Surrogate-model predictions

Q: What does ML-r²SCAN+rVV10 give for Fm-3m NbC(100) on P42/m PdS(101) (remark: this method failed a lab check: work of separation)?
A: The W_sep is 1.25 J/m2.

Task: estimate the ML-r²SCAN+rVV10 result for Ti2AlC (0001) on Bi2O2Te (112) (remark: this method failed a lab check: work of separation).
Answer: W_sep 4.38 J/m2

Task: estimate the ML-r²SCAN+rVV10 result for Ti2AlN (0001) on SnSe (111) [Cmcm] (remark: this method failed a lab check: work of separation).
Answer: W_sep 3.4 J/m2

Q: What does ML-r²SCAN+rVV10 give for MgAu (111) on AlAs (110) (remark: this method failed a lab check: work of separation)?
A: The W_sep is 1.22 J/m2.

Q: What does ML-r²SCAN+rVV10 give for NbC (100) on MgAg (110)?
A: The W_sep is 1.83 J/m2.

Q: What does ML-r²SCAN+rVV10 give for Pm-3m TiTc(111) on Pmmn Ag3Sn(001)?
A: The W_sep is 3.07 J/m2.

Q: What does ML-r²SCAN+rVV10 give for hexagonal MoTe2 (0001) on AlInAs2 (001) [zincblende (100)]?
A: The W_sep is 0.35 J/m2.

Task: estimate the ML-r²SCAN+rVV10 result for Cu (111) on ScSe (100).
Answer: W_sep 1.53 J/m2

Q: What does ML-r²SCAN+rVV10 give for KDyS2 (10-11) on LiNbO2 (0001)?
A: The W_sep is 0.87 J/m2.

Task: estimate the ML-r²SCAN+rVV10 result for Th (111) on TaSe3 (10-1).
Answer: W_sep 2.18 J/m2

Task: estimate the ML-r²SCAN+rVV10 result for Rb2S (111) on SrCN2 (01-12).
Answer: W_sep 0.27 J/m2

Task: estimate the ML-r²SCAN+rVV10 result for TiRe (110) on LaMg2 (110).
Answer: W_sep 3 J/m2